## hexagonal Zr3PdIr2Al3 (space group #189)
ML-r2SCAN meta-GGA results
bulk modulus −V(∂P/∂V): 164 GPa

## tetragonal MnNiAlZr (space group #75)
ML-r2SCAN meta-GGA results
bulk modulus −V(∂P/∂V): 117 GPa

## tetragonal LaYP2O8 (space group #82)
ML-r2SCAN meta-GGA results
bulk modulus −V(∂P/∂V): 143 GPa

## ZrNi2Al9 (space group P6/mmm)
ML-r2SCAN meta-GGA results
bulk modulus −V(∂P/∂V): 111 GPa

## orthorhombic Ca8ZnGa6Cu (space group #25)
ML-r2SCAN meta-GGA results
bulk modulus −V(∂P/∂V): 38 GPa

## tetragonal Pd4CuRh4 (space group #139)
ML-r2SCAN meta-GGA results
bulk modulus −V(∂P/∂V): 204 GPa

## hexagonal LaIr2Mo6 (space group #191)
ML-r2SCAN meta-GGA results
bulk modulus −V(∂P/∂V): 228 GPa

## monoclinic C8H5NO8S (space group #15)
ML-r²SCAN+rVV10 results
bulk modulus −V(∂P/∂V): 13 GPa

## hexagonal TiMgGaC (space group #186)
ML-r2SCAN meta-GGA results
bulk modulus −V(∂P/∂V): 99 GPa

## hexagonal CaMn3Ge2 (space group #194)
ML-r2SCAN meta-GGA results
bulk modulus −V(∂P/∂V): 58 GPa

## trigonal BiGeSbO6 (space group #163)
ML-r2SCAN meta-GGA results
bulk modulus −V(∂P/∂V): 151 GPa

## monoclinic CoMn2SiO4 (space group #8)
ML-r²SCAN+U results
bulk modulus −V(∂P/∂V): 99 GPa

## monoclinic Zr2ZnSi (space group #11)
ML-r2SCAN meta-GGA results
bulk modulus −V(∂P/∂V): 129 GPa

## tetragonal LaMgAu2Zn (space group #119)
ML-r2SCAN meta-GGA results
bulk modulus −V(∂P/∂V): 81 GPa

## Sr2Ir12Si7 (space group P-6)
ML-r2SCAN meta-GGA results
bulk modulus −V(∂P/∂V): 228 GPa

## tetragonal Fe4MoMg3 (space group #139)
ML-r2SCAN meta-GGA results
bulk modulus −V(∂P/∂V): 89 GPa